KTaTiP₈S₂₃ (P3̄m1, trigonal) was studied in ML-r2SCAN+rVV10, where its formation enthalpy equals -0.5 eV atom⁻¹.
Within ML-r2SCAN+rVV10, glassy Ge₀.₄₆S₀.₃₅Bi₀.₁₉ (remark: a learned potential made the glass) is found to have a density ρ of 4.8 g/cm^3.
Within ML-r²SCAN, VN(101̄1) surface (P6₃/mmc, hexagonal) is found to have a WF of 3.8 eV.
Within ML-r²SCAN, Cs₃Ir₂O₆ (R3̄, rhombohedral) is found to have a hole effective mass m_p* of 3 m_e.
Neutral V_Cd in ordered Mg₀.₂₅Cd₀.₇₅Te (Amm2, orthorhombic) (Cd-rich conditions) was studied in ML-r²SCAN, where its defect formation energy equals 3.0 eV.
Within ML-HSE, amorphous As74Hf26 oxide (remark: a learned potential made the glass) is found to have a predicted bandgap with tail states of 4.7 eV.
In_Ge in Rb₃AuGe₄ (Pmmn, orthorhombic) (under the most favorable growth conditions for the defect) was studied in ML-r2SCAN with HSE06 band edges (remark: further charges may be stable), where its defect formation enthalpy with the Fermi energy at midgap equals 0.6 eV.
glassy Hf₀.₆Te₀.₂₅Al₀.₁₅O₁.₉₃ was studied in ML-r2SCAN with HSE06's shift (remark: a learned potential made the glass; this method failed a lab check), where its predicted Tauc optical gap equals 4.2 eV.
Interstitial Zn in Ca3ZnO4 (Pm-3m) was studied in ML-r2SCAN with HSE06 band edges (remark: further charges may be stable), where its (+/0) donor level above the valence band equals 3.0 eV.
The (131) surface of Al5Zn5In2Ga3Te5Se15 (C2/c) was studied in ML-r2SCAN+rVV10, where its surface energy σ equals 0.5 J m-2.
Within ML-r2SCAN+rVV10 with HSE06 band edges, I4/m Hf₅Te₄(100)/Pnma Ca₂SiTe₄(010) (remark: this method failed a lab check) is found to have a Schottky barrier height for electrons of 0.6 eV.
Within ML-r²SCAN, Ho₂₈Er₃Ga₂S₃₂ (Cm, monoclinic) (remark: 4f levels left out) is found to have a predicted energy gap of 0.0 eV.
Within ML-r2SCAN+rVV10 with HSE06 band edges, the Pm3̄m KHgF₃(100)/I4/mmm Ca₄Sb₂O(001) heterojunction is found to have a valence band offset ΔE_v (positive if lower in Ca₄Sb₂O) of -2.4 eV.
Within ML-r2SCAN+U, Sr₂ScWO₆ (P2₁/c, monoclinic) is found to have an electron effective mass m* of 0.9 m_e.
Within ML-r2SCAN+rVV10 with HSE06 band edges, Pm3̄m MgPd(110)/Fm3̄m MgSe(100) (remark: this method failed a lab check) is found to have a Schottky barrier height for electrons of 0.5 eV.
Os₃PtF₁₆ (C2/c, monoclinic) was studied in ML-r²SCAN, where its ε_∞ equals 3.3.
Within ML-r2SCAN+rVV10, Al₂MoO₆ (Pbcn, orthorhombic) is found to have a G-modulus of 121 GPa.
Within ML-HSE06 + SOC, In0.5Ga0.5As/GaAs0.25Sb0.75 on InP(001) (remark: this method failed a lab check) is found to have a conduction band offset ΔE_c (positive if lower in In₀.₅Ga₀.₅As) of 0.6 eV.
Within ML-r²SCAN, glassy Te₀.₄₄As₀.₃₁Ge₀.₁₅S₀.₁ (remark: a learned potential made the glass) is found to have an ε(0) of 19.
Within ML-r²SCAN, glassy Nb₀.₆₆Y₀.₂Si₀.₁₄O₂.₂₃ (remark: a learned potential made the glass) is found to have an ε(0) of 18.
Fm3̄m SrTe(100) covered by P4/mmm MnIr(110) was studied in ML-r2SCAN+rVV10 (remark: this method failed a lab check), where its ideal work of separation (W_sep) equals 1.5 J m-2.
Within ML-r²SCAN, a neutral Er vacancy in LaEr3Rh (P21/m) (Er-rich) is found to have a defect formation energy of 1.8 eV.
Within an ML model of the study of adsorption in HSE06 (starting from r2SCAN's structures), Cr₂Cu₃Ni₉Ir₁₂(130) surface (Cmcm, orthorhombic) is found to have a ΔE_ads(HCOO) at the HSE06 level of -1.8 eV.
Ta₄RuFe₃ (R3̄m, rhombohedral) was studied in ML-r²SCAN, where its G-modulus equals 86 GPa.